Formula; Space group; Functional; Plasma energy ħω_p [eV]
SbCuZn; Pbcm; ML-DFT-r2SCAN; 2.20
Y₅AgAu₄; P4/mmm; ML-DFT-r2SCAN; 5.05
Ca₆Mg₂P; Fm3̄m; ML-DFT-r2SCAN; 3.05
Ta7Ag; Cmmm; ML-DFT-r2SCAN; 4.72
CaHf3Cu; I4mm; ML-DFT-r2SCAN; 3.02
Sc₈As₄PS₃; R3̄m; ML-DFT-r2SCAN; 4.36
Sr₃Pt₆SiB₂; R3̄m; ML-DFT-r2SCAN; 3.76
Mn₂Co₄GaAs; R3̄m; ML-DFT-r2SCAN; 3.57
LaIr₃Zn₂; P6/mmm; ML-DFT-r2SCAN; 4.10
Sr₂RhCu₂; Immm; ML-DFT-r2SCAN; 3.91
CrSi₃GePt; R3̄m; ML-DFT-r2SCAN; 3.59
Zr₂NiP₄Pd₃; Pm; ML-DFT-r2SCAN; 2.20
YTiMo₂C₃; P3m1; ML-DFT-r2SCAN; 2.96
La₁₆CrInPd₂Pt₄; Pm; ML-DFT-r2SCAN; 1.56
In2TiZn6; P6/mmm; ML-DFT-r2SCAN; 4.77
Ag₆AuGa₅; Immm; ML-DFT-r2SCAN; 7.27
Ca2CuPdN2; Pmmm; ML-DFT-r2SCAN; 3.74
CaNi₁₀Bi₆; R3; ML-DFT-r2SCAN; 2.22
WFe3Pd12; P4/mmm; ML-DFT-r2SCAN; 2.74
AgRuGe₃; Cmcm; ML-DFT-r2SCAN; 3.33
HoCr₄Al₈; I4/mmm; ML-DFT-r2SCAN; 2.07
GdBi₂Ge₂; I4/mmm; ML-DFT-r2SCAN; 4.91
La₂VPt₃Si₄; P4̄m2; ML-DFT-r2SCAN; 2.34
Sc₄Ir₃Tl₂; Cmmm; ML-DFT-r2SCAN; 3.73